Machine-learning estimates for materials that may not exist (not calculations)

According to ML-r²SCAN, a neutral O vacancy in BiFe3O6 (space group C2) (O-rich) has an energy of formation of 3.27 eV.

According to ML-r²SCAN, YHSe(0001) (space group P$\bar{6}$m2) (from the bulk band edges) has an ionization energy of 6.21 eV.

At the ML-r²SCAN level, Ca$_{3}$In$_{8}$Se$_{3}$ (space group Immm) shows a predicted band-gap energy of 0.00 eV.

At the ML-r²SCAN+rVV10 with HSE06 band edges level, hexagonal niobium nitride (10$\bar{1}$0) deposited on Ag$_{2}$ZnSiS$_{4}$(010) (remark: this method failed a lab check) shows an electron injection barrier of 2.09 eV.

According to ML-r²SCAN+rVV10, non-crystalline hafnium tantalum aluminum magnesium oxide (Hf$_{0.36}$Ta$_{0.27}$Al$_{0.24}$Mg$_{0.13}$O$_{1.885}$) (remark: a learned potential made the glass) has a density (d) of 7.26 g/cc.

At the ML-r²SCAN level, CsRb(BH4)2 (space group R-3m) shows an effective mass of a hole (m*$_{h}$) of 4.5 m0.

At the ML-r²SCAN+rVV10 level, non-crystalline Se-Sn-Hf (18 at.% Sn and 15 at.% Hf, balance Se) (remark: a learned potential made the glass) shows a density (d) of 6.13 g/cc.

According to ML-r²SCAN, Ba$_{2}$GeO$_{2}$S$_{2}$ (space group I4/mmm) has an effective mass of a hole (m*$_{h}$) of 0.90 m0.

According to ML-r²SCAN+rVV10, Cmcm CaAg(111) on Pm-3m HfRu(110) (remark: this method failed a lab check) has a work of separation per unit area of 2.47 J/m².

At the ML-r²SCAN and HSE06 level, Bi$_{6}$TiF$_{22}$ (space group P$\bar{4}$m2) shows a static dielectric constant ε$_{0}$ of 27.6.

At the ML-HSE06 level, Na$_{2}$ZnSi$_{2}$S$_{6}$ (space group Cc) shows a predicted band-gap energy of 4.24 eV.

At the ML-r²SCAN+rVV10 with HSE06 band edges level, titanium trialuminide (001) deposited on cadmium tin arsenide (101) (remark: this method failed a lab check) shows an electron injection barrier of -0.11 eV.